Values estimated by a neural network for known or invented materials (not simulated directly):

a-Hf0.8Zr0.2O2 on a Ge substrate by ML-r2SCAN with hybrid band edges (remark: a learned potential made the glass; this method failed a lab check) → electron tunneling barrier 2.57 eV
a-Ta0.6Dy0.4O2.1 on a WSe2 monolayer substrate by ML-r2SCAN with hybrid band edges (remark: a learned potential made the glass; this method failed a lab check; 4f levels left out) → electron tunneling barrier 1.12 eV